ML estimates for materials that may not exist (not calculations)

At the ML-r²SCAN+rVV10 level, Rb3AuI6 (Immm) shows a mh of 1.0 m0.

According to ML-r²SCAN, calcium scandate (1 0 0) (C2/m, monoclinic) has a valence band maximum below the vacuum level of 5.1 eV.

At the ML-r²SCAN level, largely disordered La₃Pt on a-HfO₂, with 2 O/nm² at the interface (remark: a learned potential made the glass) shows a rigid work of separation of 3.8 J/m^2.

At the ML-r²SCAN level, an isolated Pd impurity in iridium (Fm-3m, cubic) shows an E_sol relative to the pure solute element of 0.6 eV.

According to an ML model of the study of adsorption in HSE06 (starting from r²SCAN+rVV10's structures), fcc thallium (1 1 1) has a HSE06 adsorption energy of S of 0.0 eV.

At the ML-HSE level, Sc₂SeO₂ (1 1 0) (I4₁md, tetragonal) (from the bulk band edges) shows a valence band maximum below the vacuum level of 5.6 eV.

According to ML-RPBE, RaBi₂Ta₂O₉ (1 1 0) (Cmc2₁, orthorhombic) has a hydrogen adsorption energy calculated with the RPBE functional of 0.7 eV.

At the ML-HSE level, C14H11N5 (P-1) shows an estimated energy band gap of 3.4 eV.